Machine-learning estimates, not calculations

ML-HSE06 predicts that the 1NN complex of an empty O lattice site with a single I atom replacing O in wurtzite ZnO (remark: shallow levels aren't counted) has a transition level above valence band (+3/+1) of 1.17 eV.
ML-HSE06 predicts that a complex of a F_i interstitial and a Fe_i interstitial in monoclinic HfO2 (remark: shallow levels aren't counted) has a transition level above valence band (-1/-3) of 5.59 eV.
ML-HSE06 predicts that the O monovacancy immediately neighbouring a single Nb atom replacing Si in zircon-type HfSiO4 (remark: shallow levels aren't counted) has a position of the +1/0 level above the VBM of 4.28 eV.
surrogate HSE06 gives Sb replacing a B atom next to a Sn atom occupying a B site in bulk hexagonal BN (remark: shallow levels aren't counted) a E(+3/+2) − E_VBM of 1.29 eV.
ML-predicted HSE06 predicts that Hf on Al's site next to Sn on Al's site in α-Al2O3 (space group R-3c) (remark: shallow levels aren't counted) has a ε(-1/-2) − E_V of 7.46 eV.
surrogate HSE06 gives the Sr_Ce-C_i complex in fluorite CeO2 (remark: shallow levels aren't counted) a thermodynamic +2/0 level above the valence band of 2.67 eV.
ML-estimated HSE06 predicts that the Li_Sr-Si_Sr complex in antiferrodistortive SrTiO3 (remark: shallow levels aren't counted) has a +2/+1 thermodynamic level (from VBM) of 0.31 eV.
ML-estimated HSE06 gives Be on Ti's site next to interstitial Ni in anatase TiO2 (remark: shallow levels aren't counted) a transition level above valence band (+2/0) of 1.07 eV.